Properties predicted by machine learning

When AgSn₂Se₄ (space group I4̄, tetragonal) is calculated with ML-r2SCAN+rVV10, the estimated band gap is 0.00 eV.

We ran ML-r2SCAN on SrCa₂SnH₂ (space group Cmcm, orthorhombic) and found that its electron effective mass is 0.30 m₀.

We ran ML-HSE06 on the (131) Ca₃CoFeO₆ surface (space group C2/c, monoclinic) (from the bulk band edges) and found that its ionization energy is 5.10 eV.

When Se4O9 (space group R-3) is calculated with ML-HSE06, the estimated band gap is 4.37 eV.

We ran ML-r2SCAN on Mn₃Al₂Ga₂Ge (space group P3̄m1, trigonal) and found that its average linear thermal expansion coefficient at 300 K is 17.3 ×10⁻⁶ K⁻¹.

We ran ML-r2SCAN+rVV10 on RbH (100) grown on MgI₂ (0001) (remark: this method failed a lab check) and found that its work of separation per unit area is 0.14 J/m2.

When the aluminum–nickel anti-site defect pair in Ni₂AlO (space group P6₃/mmc, hexagonal) (charge: 0) is calculated with ML-r2SCAN, the antisite pair formation energy (nearby sites) is 2.14 eV.

When In₀.₁₈₇₅Al₀.₁₂₅Ga₀.₆₈₇₅As₀.₃₇₅P₀.₆₂₅/Ge₀.₄₀₆₂₅Si₀.₅₉₃₇₅, strained to GaAs (110) is calculated with ML-HSE06+SOC (remark: this method failed a lab check), the barrier height for electrons going from the first layer to the second layer is -0.41 eV.

When Mg vacancy in CaMgAlPN4 (space group P31) is calculated with ML-r2SCAN with HSE06 band edges (remark: further charges may be stable), the (0/-) charge transition level above the VBM is 0.82 eV.

When amorphous Si–Al–O–N (32.4 at.% Si, 7.1 at.% Al, 30.9 at.% O and 29.7 at.% N) is calculated with ML-r2SCAN+rVV10 (remark: a learned potential made the glass), the ΔE_f is -1.97 eV/atom.

When Pt₃Sn₂Sb (space group Cmcm, orthorhombic) is calculated with ML-r2SCAN, the shear modulus is 42.1 GPa.

We ran ML-HSE06 on N on O's site in YP5O14 (space group C2/c) (remark: further charges may be stable) and found that its (0/-) charge transition level above the VBM is 2.04 eV.

When largely disordered Pb₃Al on top of a-HfO₂, with 2 interfacial O atoms per nm² is calculated with ML-r2SCAN (remark: a learned potential made the glass; this method failed a lab check), the effective work function is 4.12 eV.

We ran ML-r2SCAN+rVV10 on Mg₃Sb₂ (101̄1) grown on BaCl₂ (001) (remark: this method failed a lab check) and found that its work of separation per unit area is 0.57 J/m2.

We ran ML-r2SCAN on the (101) Dy₂SnSe surface (space group I4/m, tetragonal) and found that its work function Φ is 3.47 eV.

We ran ML-r2SCAN on Y₃Os on top of a-HfO₂ (remark: a learned potential made the glass; this method failed a lab check) and found that its effective work function is 3.28 eV.